Estimates, from a fitted model

# ML-estimated lattice constant c [ångströms]
I4/mmm GdRh2Si1.7Ge0.3: 10.00
P-62m KSrSb: 6.34
I4/mmm Cd3Y2O5H2: 13.81
P63/mmc V0.62Nb1.38SC: 11.80
I4mm BaSrCa2Sb2Se: 18.81
P4mm Zr0.133Ti0.56Pd0.3Sn0.007PbO3: 6.97
R-3m Ba4MnF10: 14.71
P63/mmc Li2Ba: 10.71
P63/mmc BaIn2Bi2: 16.28
P63/mmc Pt0.11Ir0.89: 3.876
P6/mmm GdAl6Sn6: 14.64
P63/mmc Ca2.95Yb0.05Al12Ni4: 9.11
P4/nmm SmFeSiH: 7.24
P6/mmm PMn6Sn6: 7.82
R-3m Ni3Sn2SeS: 16.50
R-3 MnGeSe3: 20.55